Estimated by a model fitted to DFT

Task: estimate the ML-estimated HSE06 result for the Cu-Ta pair (Cu_i–Ta_Hf) in monoclinic ordered Hf0.5Zr0.5O2 (space group Pc, monoclinic) (alloy in an ordered configuration).
Answer: binding energy (positive if they attract) (between neutral defects) 0.67 eV

Q: What does surrogate HSE06 give for B on Hf's site next to Ti on Hf's site in HfO2 (space group Pca21) (remark: shallow levels aren't counted)?
A: The transition level above valence band (+3/+2) is 0.38 eV.

Q: What does surrogate HSE06 give for Bi on C's site next to Ge on Si's site in 4H-SiC (space group P63mc)?
A: The binding energy (positive if they attract) (Bi_C(+2) + Ge_Si(0) → Bi_C–Ge_Si(+2)) is -0.06 eV.

Q: What does estimated HSE06 give for Ti on Zr's site next to W on Zr's site in monoclinic ZrO2 (space group P21/c)?
A: The binding energy (positive if they attract) (Ti_Zr(-1) + W_Zr(-1) → Ti_Zr–W_Zr(-2)) is -0.07 eV.

Q: What does surrogate HSE06 give for the Si-I pair (Si_Ge–I_O) in α-quartz GeO2 (space group P3121, trigonal)?
A: The binding energy (positive if they attract) (between neutral defects) is 0.09 eV.

Task: estimate the ML-estimated HSE06 result for vanadium in an interstitial position adjacent to a substitutional Zn impurity at the Al site in corundum (Al2O3) (remark: shallow levels aren't counted).
Answer: transition level above valence band (+1/0) 4.67 eV

Q: What does ML-estimated HSE06 give for B on Si's site next to Mg on Si's site in diamond cubic Si (space group Fd-3m) (remark: shallow levels aren't counted)?
A: The transition level above valence band (0/-1) is 0.37 eV.

Task: estimate the estimated HSE06 result for Br on O's site next to a vacancy of Ga in beta-Ga2O3 (space group C2/m).
Answer: binding energy (positive if they attract) (Br_O(+1) + v_Ga(-1) → Br_O–v_Ga(0)) 2.63 eV

Q: What does surrogate HSE06 give for the Ge-Ga pair (Ge_Ga–Ga_As) in GaAs (remark: shallow levels aren't counted)?
A: The transition level above valence band (+1/0) is 0.11 eV.